| crystal | functional | remark | n-type barrier height [eV] |
|---|---|---|---|
| Ag₃Sb/3C-SiC (001) stack | ML-r²SCAN with HSE06 band edges | this method failed a lab check | 0.41 |